Neural-network predictions:

RbNb<sub>2</sub>O<sub>4</sub>(PO<sub>4</sub>) (C2/c) by ML-r2SCAN → electron DOS mass m<sub>de</sub> 5.3 m_e
barium lanthanum aluminum germanide (BaLaAl<sub>2</sub>Ge) (Cmcm) by ML-r2SCAN → DOS(E<sub>F</sub>) 0.404 per eV per atom
sodium iridium sulfide (NaIrS<sub>2</sub>) (P-3m1) by ML-HSE06 → optical index n 2.79
Er2Cu(WO4)2(SeO3)2 (P-1) by ML-r²SCAN+U (remark: 4f moments left out) → energy gain of the FM state over the most stable alternative spin configuration -1 meV per magnetic atom
Hg<sub>2</sub>SiFeO<sub>6</sub> (Fm-3m) by ML-r2SCAN → Weiss constant θ 102 K
Hf<sub>5</sub>Fe<sub>5</sub>As<sub>3</sub>Se<sub>2</sub> (R3m) by ML-r2SCAN → ρλ product along the best axis 39.2 ×10⁻¹⁶ Ω m²
barium manganese aluminum oxide (Ba<sub>2</sub>MnAl<sub>6</sub>O<sub>12</sub>) (R-3c) by ML-r2SCAN → polaron binding energy for electrons 142 meV
Hg<sub>2</sub>ZnSiS<sub>4</sub> (Pmn2<sub>1</sub>) by ML-r2SCAN → mean vibrational frequency 208 cm-1